compound, space group, case, functional, remark, result
ScGa contact on Ge (001), -, -, ML-r²SCAN with HSE06 band edges, this method failed a lab check, Schottky barrier to the conduction band 0.32 eV
a-Ge46Si14Se9S31 (at.%), -, -, ML-r²SCAN+rVV10, a learned potential made the glass, Young's modulus (Y) 43.0 GPa
LaY2Mg5, "I4/mmm, #139", (101) face, ML-DFT (r2SCAN), -, WF 3.32 eV
"InxGa1−xAs (x = 0.125)/In0.875Al0.125As0.875P0.125 interface, strained to GaSb (001)", -, -, ML-HSE06 + SOC, this method failed a lab check, conduction band step from the first layer to the second layer 0.09 eV